Machine-learning estimates (not simulated directly).

Na4WO5 (P-1, triclinic)
functional: ML-HSE06
predicted band gap: 5.1 eV

SrMg2Hf2O7 (I4/mmm, tetragonal)
functional: ML-HSE06
predicted band gap: 5.3 eV

TlSn2SbO8 (P1, triclinic)
functional: ML-HSE06
predicted band gap: 2.0 eV

Ca2TaFe2Sn6Te9 (Cm)
functional: ML-HSE06
predicted band gap: 0.2 eV